ML-r2SCAN+U predicts that Ba4Mn2PtO10 in Cmce has a vibrational free energy (600 K) of -79 meV/atom.